formula & functional & remark & result \\
\hline
cubic CdTe (100)/orthorhombic CaSO4 (001) junction & ML-r²SCAN+rVV10 with HSE06 band edges & - & barrier height for holes going from CdTe to CaSO4 3.5 eV \\
Fm-3m BaF2(111) on R-3c IrF3(0001) & ML-r²SCAN+rVV10 with HSE06 band edges & - & barrier height for holes going from BaF2 to IrF3 -3.1 eV \\
wurtzite-derived Zn2PN3 (100)/cubic ErNiSb (110) junction, fit 2 & ML-r²SCAN+rVV10 with HSE06 band edges & 4f levels left out & barrier height for holes going from Zn2PN3 to ErNiSb -2.1 eV \\
pyrite-type PtAs2 (100)/cubic InP (100) junction, fit 2 & ML-r²SCAN+rVV10 with HSE06 band edges & - & barrier height for holes going from PtAs2 to InP 0.5 eV \\